BaSrZn2O2Se2 (space group P3m1), N on O's site; ML-DFT-HSE06 (remark: further charges may be stable); (0/-) CTL above the VBM: 1.88 eV
Ru(0001) contact to 1L SnSe$_{2}$; ML-r2SCAN+rVV10 with HSE06 band edges (remark: this method failed a lab check); barrier height Φ$_{Bn}$: 0.31 eV
Ga$_{5}$AgSe$_{4}$S$_{4}$ (space group P$\bar{4}$2m); ML-DFT-r2SCAN; hole effective mass m$_{h}$*: 1.26 m0
Zn$_{2}$Ta$_{3}$N (space group P4$_{1}$32), single Ta ↔ Zn site swap, charge: 0; ML-DFT-r2SCAN; formation energy of a close antisite pair: 3.08 eV
Na$_{2}$S$_{5}$(011) with a Zr$_{2}$N$_{2}$S(0001) overlayer; ML-r2SCAN+rVV10 with HSE06 band edges; valence band lineup (film measured from the substrate): 0.13 eV
NaNbO3 (space group Pnma); ML-DFT-r2SCAN; r2SCAN-BTE orientationally averaged lattice thermal conductivity at room temperature in the isotopically pure limit: 3.4 W/m·K
amorphous SiO2/HfO2 with an oxide layer of 75% Yb and 25% Ti; ML-DFT-r2SCAN (remark: a learned potential made the glass; this method failed a lab check; the HfO2 is largely crystalline); Vth change: -0.153 V
ordered CdTe$_{0.5}$Se$_{0.5}$(0001) surface (space group P3m1); ML-r2SCAN+rVV10; E$_{vac}$ − E$_{VBM}$: 5.65 eV
ScNaF$_{4}$ (space group Pnma); ML-DFT-HSE06; predicted energy gap: 8.96 eV
Pd$_{4}$Ca$_{2}$P$_{3}$ (space group I$\bar{4}$m2); ML-DFT-r2SCAN; E$_{f}$: -0.97 eV/atom
LiBiI$_{4}$O$_{12}$ (space group P$\bar{1}$); ML-r2SCAN+rVV10; E$_{f}$: -0.75 eV/atom
Ge4Se9 (space group Pca21), Br on Se's site; ML-DD-RSH-CAM (remark: further charges may be stable); (+/0) CTL above the VBM: 1.65 eV
Pt(001) on Li$_{2}$SiO$_{3}$(100); ML-r2SCAN+rVV10 with HSE06 band edges; barrier height Φ$_{Bn}$: 3.98 eV
CoBa$_{3}$Sb$_{2}$O$_{9}$ (space group P6$_{3}$/mmc); ML-r2SCAN+U; rigidity modulus: 49 GPa
WSc$_{8}$B$_{12}$O$_{3}$ (space group P$\bar{3}$m1); ML-DFT-r2SCAN; K$_{0}$: 209 GPa
AgCsSe (space group Cmcm); ML-HSEsol; predicted energy gap: 2.82 eV